Rough figures, taken from calculations and perturbed at random.

Property: complex binding energy for (C_O–Y_Zr)⁵⁺ from C_O⁶⁺ + Y_Zr¹⁻ (> 0 is attractive); system: the carbon-yttrium pair (C_O–Y_Zr) in monoclinic ZrO₂ (remark: C_O–Y_Zr(+5) may not be converged; C_O(+6) may not be converged); approximate PBE0 value: about 1.4 eV.
The complex binding energy for neutral defects (> 0 is attractive) obtained with approximate HSE for the nitrogen-nitrogen pair (N_P–N_P) in InP is about 0.12 eV.
The short answer is that the approximate PBE0 complex binding energy for (S_O–V_Ga)³⁻ from S_O⁰ + V_Ga³⁻ (> 0 is attractive) for the sulfur-vacancy pair (S_O–V_Ga) in beta-Ga₂O₃ (remark: S_O–v_Ga can rearrange into a lower defect; v_Ga can rearrange into a lower defect) is about 0.5 eV.
The approximate HSE06 + spin-orbit coupling value of the hole barrier from Ge into MgS₀.₉₃₇₅Te₀.₀₆₂₅ for Ge/MgS0.9375Te0.0625 on Ge(110) is about 2.58 eV.
The value we adopt for the approximate r²SCAN+rVV10 with HSE06 band edges hole barrier from Mo₀.₅W₀.₅S₂ into MoSeTe of the MoSeTe/Mo₀.₅W₀.₅S₂ vdW heterojunction (remark: this method failed a lab check: barrier for holes) is -0.7 eV.
